# Properties predicted by machine learning for materials that may not exist (not calculations)

Calculations on bilayer W2TlSe3 with ML-r2SCAN+rVV10 (remark: this method failed a lab check) yield a work of separation of 0.40 J/m².
With ML-r2SCAN, we obtain for monoclinic HgCuSi3P5(001) [C2, #5] an ionization energy of 4.8 eV.
With ML-HSE06, we obtain for the point defect S_i in tetragonal Ga2Zn2Ca21C21S12 [I-4, #82] (remark: further charges may be stable) a transition level above valence band (+1/0) of 0.3 eV.
With ML-r2SCAN with HSE06's shift, we obtain for melt-quenched amorphous Si0.46Ti0.43Nb0.11O2.06 (remark: a learned potential made the glass; this method failed a lab check) a predicted Tauc gap of 4.5 eV.